# Values estimated by a neural network for real and hypothetical materials (not simulated directly)

With ML-DFT (r2SCAN), we obtain for monoclinic Lu2Al8V5Fe24 (space group C2/m, no. 12) a resistivity times mean free path along worst axis of 29.9 ×10⁻¹⁶ Ω m².
Calculations on Nb36Ni16Ge5Sb9P4 (space group Cmmm) with ML-DFT (r2SCAN) yield a resistivity times mean free path along worst axis of 48.6 ×10⁻¹⁶ Ω m².
Calculations on tetragonal Ti2Hg2In (space group P4/m, no. 83) with ML-DFT (r2SCAN) yield a resistivity times mean free path along worst axis of 36.3 ×10⁻¹⁶ Ω m².
With ML-DFT (r2SCAN), we obtain for orthorhombic LaMg3ZrCu5Rh7 (space group Cmmm, no. 65) a resistivity times mean free path along worst axis of 21.4 ×10⁻¹⁶ Ω m².